Output of a DFT surrogate (not first-principles results):

## amorphous Mg0.79H0.21 (mass density 2.068 g cm⁻³)
ML-DFT (r2SCAN) results
remark: a learned potential made the glass
static dielectric constant: 13

## amorphous S0.51Ta0.19Ga0.16Ge0.14
ML-DFT (r2SCAN) results
remark: a learned potential made the glass
static dielectric constant: 16

## amorphous Si74K20P6 oxide
ML-DFT (r2SCAN) results
remark: a learned potential made the glass
static dielectric constant: 5.0

## amorphous S0.39Ga0.33As0.28
ML-DFT (r2SCAN) results
remark: a learned potential made the glass
static dielectric constant: 12

## amorphous Zr0.61Sn0.28Mg0.11O1.89
ML-DFT (r2SCAN) results
remark: a learned potential made the glass
static dielectric constant: 19

## amorphous Si36Ge34Al20Zr10 oxide
ML-DFT (r2SCAN) results
remark: a learned potential made the glass
static dielectric constant: 6.1

## amorphous phosphorus yttrium oxynitride (P0.76Y0.24O1.275N0.657)
ML-DFT (r2SCAN) results
remark: a learned potential made the glass
static dielectric constant: 8

## amorphous Sn0.47Bi0.34P0.19O1.93
ML-DFT (r2SCAN) results
remark: a learned potential made the glass
static dielectric constant: 16

## amorphous Ba0.64Pb0.36Ox
ML-DFT (r2SCAN) results
remark: a learned potential made the glass
static dielectric constant: 16

## amorphous Sn0.58Mg0.28Ge0.14O1.72
ML-DFT (r2SCAN) results
remark: a learned potential made the glass
static dielectric constant: 13

## amorphous Si74Dy16B10 oxide
ML-DFT (r2SCAN) results
remark: a learned potential made the glass
static dielectric constant: 5.5

## amorphous S0.39Hf0.28As0.17Te0.16
ML-DFT (r2SCAN) results
remark: a learned potential made the glass
static dielectric constant: 19

## amorphous silicon boron oxynitride (Si0.95B0.05O0.297N1.118)
ML-DFT (r2SCAN) results
remark: a learned potential made the glass
static dielectric constant: 8

## amorphous Ta0.58Nb0.28Si0.14O2.43
ML-DFT (r2SCAN) results
remark: a learned potential made the glass
static dielectric constant: 17

## amorphous Hf0.45Y0.31Al0.13Ta0.11O1.83
ML-DFT (r2SCAN) results
remark: a learned potential made the glass
static dielectric constant: 18

## amorphous Ca60Ga30In6Sb4 oxide
ML-DFT (r2SCAN) results
remark: a learned potential made the glass
static dielectric constant: 13

## amorphous W0.68Zr0.32O2.68
ML-DFT (r2SCAN) results
remark: a learned potential made the glass
static dielectric constant: 12

## amorphous La0.48Nb0.29Al0.23O1.79
ML-DFT (r2SCAN) results
remark: a learned potential made the glass
static dielectric constant: 20

## amorphous Ag0.89B0.09O0.02 (mass density 2.488 g cm⁻³)
ML-DFT (r2SCAN) results
remark: a learned potential made the glass
static dielectric constant: 19

## amorphous S0.37Sb0.33Te0.3
ML-DFT (r2SCAN) results
remark: a learned potential made the glass
static dielectric constant: 32

## amorphous In0.81Sb0.19
ML-DFT (r2SCAN) results
remark: a learned potential made the glass
static dielectric constant: 27

## amorphous In0.56N0.44 (mass density 2.551 g cm⁻³)
ML-DFT (r2SCAN) results
remark: a learned potential made the glass
static dielectric constant: 19

## amorphous Ge0.38As0.31Si0.31
ML-DFT (r2SCAN) results
remark: a learned potential made the glass
static dielectric constant: 18

## amorphous Ta52Nb19N18Zr11 oxide
ML-DFT (r2SCAN) results
remark: a learned potential made the glass
static dielectric constant: 19

## amorphous Ge0.39Ga0.31Ba0.3O1.54
ML-DFT (r2SCAN) results
remark: a learned potential made the glass
static dielectric constant: 11

## amorphous Sb30S57Te13
ML-DFT (r2SCAN) results
remark: a learned potential made the glass
static dielectric constant: 23

## amorphous hafnium zirconium oxynitride (Hf0.8Zr0.2O1.797N0.135)
ML-DFT (r2SCAN) results
remark: a learned potential made the glass
static dielectric constant: 21

## amorphous Zn72Ga23N5 oxide
ML-DFT (r2SCAN) results
remark: a learned potential made the glass
static dielectric constant: 12

## amorphous Si82Al18 oxynitride with 60% N
ML-DFT (r2SCAN) results
remark: a learned potential made the glass
static dielectric constant: 7.4

## amorphous Hf0.74Zn0.21Sr0.05O1.74
ML-DFT (r2SCAN) results
remark: a learned potential made the glass
static dielectric constant: 18

## amorphous Se0.66As0.19Sb0.15
ML-DFT (r2SCAN) results
remark: a learned potential made the glass
static dielectric constant: 16

## amorphous Sb0.65Se0.3Ga0.05
ML-DFT (r2SCAN) results
remark: a learned potential made the glass
static dielectric constant: 39